Estimates, from a fitted model

Columns: ML-estimated band gap [electron-volts]; ML-estimated coefficient of linear thermal expansion [×10⁻⁶ K⁻¹]; ML-estimated thermal conductivity [W/(m K)]; ML-estimated Young's modulus [GPa]
LaGa0.18Al2.82Te6 = 1.43 14.5 0.76 42.2
BaO8SV2 = 1.94 12.8 1.86 80
Sn0.25Ge0.75Se = 0.99 13.8 0.84 40.4
Gd4Ag6Hg3S12 = 1.90 12.0 0.60 54
Li0.6Ag0.4AlSe2 = 3.21 9.2 0.98 51
CsGdMgTe3 = 2.47 20.8 0.77 28.3
Sm2TeO1.9N0.1 = 2.12 13.3 3.03 102
InP0.23Sb0.77 [F-43m, #216] = 0.26 5.3 4.88 60
NdOI = 4.45 17.8 2.86 56
Tb0.5Gd0.5InO3 = 3.65 8.7 4.60 163
Cl6Mo = 2.11 34.1 1.47 17.5
H8PdBr0.8N2Cl3.2 = 2.31 27.3 1.57 19.8
Al3TiAg3Se8 = 1.39 10.4 0.55 43.3
W0.3Hf0.7S2 = 0.99 10.4 8.0 68
Li2EuGeSe4 [Ama2, #40] = 2.23 15.8 1.42 47.9
K2SBr6 = 2.07 38.7 0.71 19.8
Ca1.01Sn1.01Yb0.01Si0.9702Ge0.0098O5 = 5.35 8.1 3.37 146
RbAlS2 = 4.57 22.4 1.66 28.0
LaSeH = 2.16 13.6 3.11 109
CaGeS3 = 2.91 12.1 1.69 53
Na2Ca5CoSe3S4 = 2.26 15.8 1.80 70
LiAsP2O8 = 5.65 12.2 3.65 95
TmNb6RhO18 = 2.25 6.0 1.51 175
ZrTlCuO3 = 1.99 9.0 1.48 90